# Estimates from a network trained on simulations

I4/mmm Ba4As2O(101) on R-3m Ca3P2S8(0001)
functional: ML-r2SCAN+rVV10 with HSE06 band edges
valence offset (film less substrate): 2.02 eV

orthorhombic Ba₂ZnAs₂(110)/rosiaite-type PbSb₂O₆(11-20) interface, coincidence cell 3
functional: ML-r2SCAN+rVV10 with HSE06 band edges
valence offset (film less substrate): 2.45 eV

SiO₂(001) [P4₁2₁2]/orthorhombic Ag₂SiO₃(011) interface
functional: ML-r2SCAN+rVV10 with HSE06 band edges
valence offset (film less substrate): -2.41 eV

P63/mmc WSe2(0001) on P63/mmc BaNiO3(10-10)
functional: ML-r2SCAN+rVV10 with HSE06 band edges
valence offset (film less substrate): 0.68 eV

rhombohedral BaSnF₆(10-10)/tetragonal Ba₄Sb₂O(001) interface
functional: ML-r2SCAN+rVV10 with HSE06 band edges
valence offset (film less substrate): -6.92 eV

cubic TlBr(100)/orthorhombic FeSe₂(010) interface
functional: ML-r2SCAN+rVV10 with HSE06 band edges
valence offset (film less substrate): -0.42 eV

Ia-3 Ho2O3(110) on Fm-3m Rb2SnCl6(111)
functional: ML-r2SCAN+rVV10 with HSE06 band edges
remark: 4f levels left out
valence offset (film less substrate): 1.98 eV

cubic SiGe(110)/rhombohedral LaCuO₂(01-12) interface
functional: ML-r2SCAN+rVV10 with HSE06 band edges
valence offset (film less substrate): 2.12 eV

orthorhombic P₂O₅(100)/rhombohedral RbTmS₂(10-14) interface
functional: ML-r2SCAN+rVV10 with HSE06 band edges
remark: 4f levels left out
valence offset (film less substrate): -6.12 eV

tetragonal InGaAs₂(100) [zincblende (110)]/rhombohedral CuInO₂(01-12) interface
functional: ML-r2SCAN+rVV10 with HSE06 band edges
valence offset (film less substrate): 0.86 eV

P4/nmm CaHI(001) on Pnma MoO3(100)
functional: ML-r2SCAN+rVV10 with HSE06 band edges
valence offset (film less substrate): 2.60 eV

NaCl-type NaI(100)/tetragonal Cu₂CdSiTe₄(001) interface
functional: ML-r2SCAN+rVV10 with HSE06 band edges
valence offset (film less substrate): -1.91 eV

cubic SiC₂N₄(111)/cubic Li₂S(111) interface, coincidence cell 2
functional: ML-r2SCAN+rVV10 with HSE06 band edges
valence offset (film less substrate): -1.00 eV

cubic CoO(100)/spinel ZnRh₂O₄(110) interface
functional: ML-r2SCAN+rVV10 with HSE06 band edges
valence offset (film less substrate): 0.00 eV

orthorhombic KO(110)/cubic AlAs(110) interface
functional: ML-r2SCAN+rVV10 with HSE06 band edges
valence offset (film less substrate): -0.52 eV

P63/mmc CuScO2(10-10) on F-43m BAs(111)A, fit 3
functional: ML-r2SCAN+rVV10 with HSE06 band edges
valence offset (film less substrate): -1.73 eV

orthorhombic BaCeO₃(010)/tetragonal Bi₂OS₂(001) interface
functional: ML-r2SCAN+rVV10 with HSE06 band edges
valence offset (film less substrate): -1.09 eV

Pna21 ZnCl2(100) on P-3m1 Sm2O2Se(01-11)
functional: ML-r2SCAN+rVV10 with HSE06 band edges
remark: 4f levels left out
valence offset (film less substrate): -2.42 eV

γ-KNO₃(11-20)/orthorhombic FeSe₂(001) interface
functional: ML-r2SCAN+rVV10 with HSE06 band edges
valence offset (film less substrate): -3.41 eV

orthorhombic Ag₃PSe₄(010)/hexagonal MoTe₂(0001) interface
functional: ML-r2SCAN+rVV10 with HSE06 band edges
valence offset (film less substrate): -0.44 eV

tetragonal SnO(001)/orthorhombic SrHfO₃(001) interface
functional: ML-r2SCAN+rVV10 with HSE06 band edges
valence offset (film less substrate): 3.06 eV

hexagonal WSe₂(0001)/cubic AlAs(110) interface
functional: ML-r2SCAN+rVV10 with HSE06 band edges
valence offset (film less substrate): 0.60 eV

orthorhombic PdSe₂(001)/tetragonal BiOCl(001) interface
functional: ML-r2SCAN+rVV10 with HSE06 band edges
valence offset (film less substrate): 3.09 eV

trigonal Pr₂O₂S(0001)/orthorhombic CdP₂(100) interface
functional: ML-r2SCAN+rVV10 with HSE06 band edges
remark: 4f levels left out
valence offset (film less substrate): -1.39 eV

cubic Si(111)/cubic BaSnO₃(100) interface, coincidence cell 3
functional: ML-r2SCAN+rVV10 with HSE06 band edges
valence offset (film less substrate): 2.56 eV

trigonal CaCd₂As₂(0001)/monoclinic LuNbO₄(010) interface
functional: ML-r2SCAN+rVV10 with HSE06 band edges
valence offset (film less substrate): 4.54 eV

R-3m RbLuS2(10-11) on F-43m ZrCoBi(110), fit 2
functional: ML-r2SCAN+rVV10 with HSE06 band edges
valence offset (film less substrate): -2.05 eV

rhombohedral CaCN₂(01-12)/ilmenite-type CaSnO₃(01-12) interface
functional: ML-r2SCAN+rVV10 with HSE06 band edges
valence offset (film less substrate): 1.50 eV

P-3m1 MgCl2(0001) on Fd-3m ZnAl2S4(110), fit 2
functional: ML-r2SCAN+rVV10 with HSE06 band edges
valence offset (film less substrate): -1.84 eV

K2NiF4-type Ba₂ZrS₄(001)/cubic SrZrO₃(110) interface
functional: ML-r2SCAN+rVV10 with HSE06 band edges
valence offset (film less substrate): 1.46 eV

orthorhombic PdSe₂(001)/orthorhombic Rh₂S₃(001) interface, coincidence cell 2
functional: ML-r2SCAN+rVV10 with HSE06 band edges
valence offset (film less substrate): 0.47 eV

antifluorite Na₂Te(111)/trigonal La₂O₃(0001) interface
functional: ML-r2SCAN+rVV10 with HSE06 band edges
valence offset (film less substrate): 1.53 eV